Formula & Space group & System & Functional & Remark & Donor level (1+/0) above E$_v$ [eV] \\
\hline
MgZr$_2$Ti$_2$Ni$_3$O$_{12}$ & P$\bar{1}$, No. 2 & phosphorus substituting for nickel & ML-HSE & further charges may be stable & 3.6 \\
Sr$_5$V$_3$O$_{12}$F & P6$_3$/m, No. 176 & hydrogen interstitial & ML-r2SCAN with HSE06 band edges & further charges may be stable & 3.9 \\
HfO2 & Pnma & Br on O's site & ML-DD-RSH-CAM & further charges may be stable & 5.6 \\
MgAl2Te4 & I-4 & Te on Al's site & ML-HSE & further charges may be stable & 1.0 \\
K$_2$CeScS$_4$ & P2/m, No. 10 & iron substituting for cerium & ML-HSE & further charges may be stable & 0.2 \\
Al$_2$O$_3$ & R$\bar{3}$c, No. 167 & titanium substituting for aluminum & ML-HSE & further charges may be stable & 4.2 \\
sphene (CaTiSiO$_5$) & C2/c, No. 15 & phosphorus substituting for silicon & ML-HSE & further charges may be stable & 4.1 \\
CuNbS$_3$ & Pnma, No. 62 & chlorine substituting for sulfur & ML-HSE & further charges may be stable & 0.8 \\